Neural-network predictions for known or invented materials

compound  symmetry  system  theory  remark  result
VPd2/GaSb(001) interface  -  -  ML-r²SCAN with HSE06 band edges  this method failed a lab check  n-type barrier height 0.44 eV
TlAsO2  Ama2  -  ML-r²SCAN+U  -  CBM effective mass 0.60 mₑ
BaZnC2BrNO4  P21/c  -  ML-HSE06  -  ion-clamped dielectric constant 2.80
Cl solute in hcp Co at 500 K  -  -  ML-r2SCAN  -  grain-boundary segregation free energy ΔG_seg -1.13 eV
Fe2GaO2N  Cmc21  interstitial H, in the growth that favours it most  ML-r²SCAN with HSE06 band edges  further charges may be stable  formation energy with the Fermi level at midgap 1.13 eV
Fm-3m CeO2(110) on Pm-3m LaAlO3(110)  -  -  ML-r²SCAN+rVV10 with HSE06 band edges  -  Ev(CeO2) - Ev(LaAlO3) -0.22 eV
PtRh3  I4/mmm, No. 139  (112) slab  ML-r2SCAN  -  CO adsorption energy using the regularized-restored SCAN (r²SCAN) functional -2.25 eV
In0.8125Al0.125Ga0.0625As/In0.9375Ga0.0625P (substrate: InAs(001))  -  -  ML-HSE06 + spin-orbit coupling  this method failed a lab check  Ev(In0.8125Al0.125Ga0.0625As) - Ev(In0.9375Ga0.0625P) 0.19 eV
GaSiS3  I41/a, No. 88  -  ML-HSE06  -  ion-clamped dielectric constant 4.44
Mn2Mg6CaP4O20  I-42m, No. 121  (001) slab  ML-r2SCAN  -  E_vac − E_VBM 5.45 eV
Zn(0001)/rutile-structured MgF2(100)  -  -  ML-r²SCAN+rVV10 with HSE06 band edges  -  n-type barrier height 2.16 eV
vacancy-ordered double perovskite Cs2ZrCl6(110) on a cubic GeTe(110) substrate  -  -  ML-r²SCAN+rVV10 with HSE06 band edges  -  Ev(Cs2ZrCl6) - Ev(GeTe) -3.82 eV